Surrogate-model predictions for real and hypothetical materials

With ML-r2SCAN meta-GGA, we obtain for crystalline TaZrC2 deposited on amorphous alumina, with 4.5 O/nm² at the interface (remark: a learned potential made the glass; this method failed a lab check) an EWF of 3.79 eV.